Surrogate-model predictions

1. monoclinic ZrO2, Ti_int, q = +3: ML-HSE06 migration enthalpy 2.4 eV
2. HfZrO4 (space group Pc), nearest-neighbor pair of the Zr vacancy and a P atom occupying a Hf site, an ordered alloy: ML-HSE06 binding energy for P_Hf(+1) + v_Zr(-4) → P_Hf–v_Zr(-3) 1.68 eV